ordered Sc2Te0.5S2.5 (space group C2/m, no. 12) by ML-GW (G0W0@r²SCAN) -> estimated lowest direct bandgap 1.14 eV
Ba2SmPaO6 (space group C2/m, no. 12) by ML-r²SCAN (remark: 4f levels left out) -> estimated lowest direct bandgap 3.88 eV
KLa2CuSe4 (space group Cmcm, no. 63) by ML-HSE06 -> estimated lowest direct bandgap 1.90 eV
SrGa2P2 (space group P41) by ML-r²SCAN -> estimated lowest direct bandgap 1.37 eV
RhIrS3 (space group R-3, no. 148) by ML-r²SCAN+rVV10 -> estimated lowest direct bandgap 0.89 eV
CuInSi2P4 (space group I-4, no. 82) by ML-GW (G0W0@r²SCAN) -> estimated lowest direct bandgap 1.54 eV
Na2CuMnO4 (space group P2/m) by ML-r²SCAN+U -> estimated lowest direct bandgap 1.22 eV
HfGeO4 (space group I41/a, no. 88) by ML-HSE06 -> estimated lowest direct bandgap 6.35 eV
CuI2 (space group Pnma, no. 62) by ML-HSE06 -> estimated lowest direct bandgap 1.33 eV
ZrWO4 (space group I41/amd) by ML-r²SCAN+U -> estimated lowest direct bandgap 3.03 eV
CaAu2SnS4 (space group I222, no. 23) by ML-r²SCAN+rVV10 -> estimated lowest direct bandgap 1.89 eV
Cs6CaSi3AgP7 (space group I4/m, no. 87) by ML-HSE06 -> estimated lowest direct bandgap 2.04 eV